compound & method & remark & estimated Tauc gap [eV] \\
\hline
amorphous Ti31Te50Se19 & ML-r2SCAN with HSE06's shift & a learned potential made the glass; this method failed a lab check & 1.2 \\